# Estimates from a network trained on simulations for materials that may not exist (not first-principles results)

| Formula | Symmetry | System | Method | Result |
|---|---|---|---|---|
| trigonal TlBiSe2 | P-3m1, #164 | T/K = 300 | ML-r2SCAN | lattice thermal conductivity without isotope scattering 0.9 W/(m·K) |
| trigonal Ca2LuWO6 | P-3, #147 | T/K = 300 | ML-r2SCAN+rVV10 | lattice thermal conductivity without isotope scattering 4 W/(m·K) |
| TmAcO3 | R3c | - | ML-r2SCAN | directionally averaged lattice thermal conductivity κl at 300 K for a monoisotopic composition (Peierls–Boltzmann equation, r2SCAN) 5 W/(m·K) |
| orthorhombic AgAl3As2Se2 | Fmm2, #42 | - | ML-r2SCAN | directionally averaged lattice thermal conductivity κl at 300 K for a monoisotopic composition (Peierls–Boltzmann equation, r2SCAN) 3.0 W/(m·K) |
| Cu2PBSe4 | I-4 | at 300 K | ML-r2SCAN | lattice thermal conductivity without isotope scattering 4 W/(m·K) |
| triclinic Li7AlNb2O10 | P-1, #2 | T/K = 300 | ML-r2SCAN | lattice thermal conductivity without isotope scattering 3.1 W/(m·K) |
| tetragonal Rb2Cd2BiAs | P4mm, #99 | T/K = 300 | ML-r2SCAN | lattice thermal conductivity without isotope scattering 1.0 W/(m·K) |
| rhombohedral Bi2Te2S | R-3m, #166 | - | ML-r2SCAN+D4 | directionally averaged lattice thermal conductivity κl at 300 K for a monoisotopic composition (Peierls–Boltzmann equation, r2SCAN) 2.0 W/(m·K) |
| orthorhombic Y6Al2In2Ni3O19 | Imm2, #44 | T/K = 300 | ML-r2SCAN+U | lattice thermal conductivity without isotope scattering 3 W/(m·K) |
| rhombohedral KPO2NH | R-3, #148 | temperature: 300 | ML-r2SCAN | directionally averaged lattice thermal conductivity κl at 300 K for a monoisotopic composition (Peierls–Boltzmann equation, r2SCAN) 1.4 W/(m·K) |
| Sr2AlTaO6 | P21/c | at 300 K | ML-r2SCAN | lattice thermal conductivity without isotope scattering 5 W/(m·K) |
| BiSbTe3 | P2/m | - | ML-r2SCAN+rVV10 | directionally averaged lattice thermal conductivity κl at 300 K for a monoisotopic composition (Peierls–Boltzmann equation, r2SCAN) 1.4 W/(m·K) |
| LiTlCd3Zn7Co2S13 | Cm | at 300 K | ML-r2SCAN+rVV10 | lattice thermal conductivity without isotope scattering 2.4 W/(m·K) |
| Al4GeO8 | P42/nnm | - | ML-r2SCAN | directionally averaged lattice thermal conductivity κl at 300 K for a monoisotopic composition (Peierls–Boltzmann equation, r2SCAN) 33 W/(m·K) |
| orthorhombic H6Ge2Ni | Aem2, #39 | T/K = 300 | ML-r2SCAN | lattice thermal conductivity without isotope scattering 3 W/(m·K) |
| hexagonal HgSe | P63/m, #176 | T/K = 300 | ML-r2SCAN+rVV10 | lattice thermal conductivity without isotope scattering 0.5 W/(m·K) |